Surrogate-model predictions for real and hypothetical materials

| Compound | Space group | Method | Effective mass of electrons [m_e] |
|---|---|---|---|
| KEuAsO4 | P-31m | ML-r2SCAN meta-GGA | 0.47 |
| Na2AlGaMo4O16 | P-1, No. 2 | ML-r2SCAN meta-GGA | 8.4 |
| Mg7MnGe4O16 | P-1, No. 2 | ML-r2SCAN+U | 0.39 |
| Li6Tm2Ni3P8S20 | P312, No. 149 | ML-r2SCAN meta-GGA | 8.6 |
| Ag2CdZnF6 | R3, No. 146 | ML-r2SCAN meta-GGA | 0.42 |
| YSbSe4 | Amm2, No. 38 | ML-r2SCAN meta-GGA | 0.36 |
| C18H10CrO5 | P-1, No. 2 | ML-r2SCAN+rVV10 | 9.9 |
| LiCd2OsBr8 | P-1, No. 2 | ML-r2SCAN+rVV10 | 10.9 |
| CaScGaO4 | Pnma, No. 62 | ML-r2SCAN meta-GGA | 0.52 |
| MgCdHfS4 | C2/c | ML-r2SCAN+rVV10 | 0.44 |
| Rb3Li5Te2S2 | Cmm2, No. 35 | ML-r2SCAN meta-GGA | 0.34 |
| LiNiAlI6 | P1, No. 1 | ML-r2SCAN meta-GGA | 11.7 |
| K2Pt(OH)6 | P-3, No. 147 | ML-r2SCAN+rVV10 | 1.74 |
| SnF2 (tin(II) fluoride) | P41212, No. 92 | ML-HSE06 with spin-orbit coupling where it matters, over all directions | 0.86 |
| (H5O2)2(SO4) | P-421c | ML-r2SCAN+rVV10 | 0.55 |
| Fr7GeTe10As8 | C2/c, No. 15 | ML-r2SCAN+rVV10 | 1.72 |
| RbCu3S2 | C2/m | ML-r2SCAN+rVV10 | 0.30 |
| Cs5Sr4Bi3Te4O3 | I4/mcm, No. 140 | ML-r2SCAN+rVV10 | 0.58 |
| Na2Li14Te7SO32 | P-1, No. 2 | ML-r2SCAN+U | 0.72 |
| Zn2PdF6 | P-31m, No. 162 | ML-r2SCAN meta-GGA | 20.8 |
| CdF2·2H2O | C2/m, No. 12 | ML-r2SCAN+rVV10 | 0.49 |
| RbH2PO4 (RDP) | P21/c, No. 14 | ML-r2SCAN meta-GGA | 0.50 |
| Si3GeH8F8 | P1, No. 1 | ML-r2SCAN+rVV10 | 1.62 |
| NaMg4(VO4)3 | C2/c, No. 15 | ML-r2SCAN meta-GGA | 18.1 |
| BaAgVS4 | P21/m, No. 11 | ML-r2SCAN+rVV10 | 2.9 |
| Na3SrTaO5 | C2/c | ML-r2SCAN meta-GGA | 0.70 |
| C8H7CoN3OS2 | P-1, No. 2 | ML-r2SCAN+rVV10 | 10.2 |
| K3Be4PoGe14As15 | F-43m, No. 216 | ML-r2SCAN meta-GGA | 0.210 |
| Ba2VBr6 | R3, No. 146 | ML-r2SCAN+rVV10 | 7.3 |
| RbCaPO4 | P21/m, No. 11 | ML-r2SCAN meta-GGA | 0.52 |
| K2Zn2InPSe7 | P4/n, No. 85 | ML-r2SCAN+rVV10 | 0.60 |
| Y(SH)3 | P63/m, No. 176 | ML-r2SCAN meta-GGA | 0.88 |